Machine-learning estimates, not calculations

ML-r2SCAN predicts that Re in interstitial configuration, q = 0 in 4H-SiC has a migration barrier of 2.25 eV.

ML-predicted r2SCAN gives Y_Ti with a neighbouring V_Ti [-5] in TiO2 (space group P42/mnm) (rutile) a long-range migration barrier of 2.01 eV.

ML-estimated HSE06 gives Sr substituting for Ga paired with W on the Ga site in CuAu-I ordered InGaAs2 (space group P-4m2) (an ordered alloy) a binding energy for Sr_Ga(-1) + W_Ga(+1) → Sr_Ga–W_Ga(0) of 0.31 eV.

estimated HSE06 predicts that a complex of Ga in place of one N atom and substitutional Sr on the Al sublattice in w-AlN (remark: shallow levels aren't counted) has a thermodynamic charge transition level (+3/+2) from the valence band of 1.71 eV.

ML-predicted r2SCAN gives the interstitial Pd atom with charge +1 in ZnTe (zinc-blende) a migration enthalpy of 0.29 eV.

ML-estimated HSE06 gives a single H interstitial directly beside the Te_O substitutional defect in sapphire (Al2O3) (remark: shallow levels aren't counted) a E(+2/+1) − E_VBM of 1.52 eV.

ML-HSE06 predicts that the Be_Si substitutional defect with one O atom in an interstitial position as its nearest neighbour in α-quartz SiO2 (space group P3221) has a binding energy (positive if they attract) (between neutral defects) of 2.77 eV.

ML-predicted HSE06 gives a nearest-neighbor pair of an Y atom occupying a Hf site and an As_Hf substitution in monoclinic HfO2 (remark: shallow levels aren't counted) a transition level for +1/0 relative to the VBM of 0.5 eV.

ML-predicted HSE06 gives the first-neighbour pair formed by Fe at a site normally held by Si and an interstitial Ni atom in silicon a binding energy in the neutral charge state of 0.23 eV.

ML-predicted HSE06 predicts that an Al_Zn substitution next to substitutional B on the Zn sublattice in zinc-blende ZnS (space group F-43m) has a binding energy of the complex formed via Al_Zn(+1) + B_Zn(+1) → Al_Zn–B_Zn(+2) of -0.32 eV.

ML-predicted r2SCAN gives Pt on interstitial sites [0] in GaP (space group F-43m) (zinc-blende) a long-range migration barrier of 0.67 eV.

ML-predicted HSE06 gives Lu on Zn's site next to Nb on Zn's site in zinc-blende ZnSe (remark: shallow levels aren't counted) a transition level above valence band (+2/+1) of 1.57 eV.